Surrogate-model predictions for known or invented materials

With ML-r²SCAN+U, we obtain for OsMn6O12 [No. 148] an electronic density of states at the Fermi level N(E_F) of 0.192 per eV per atom.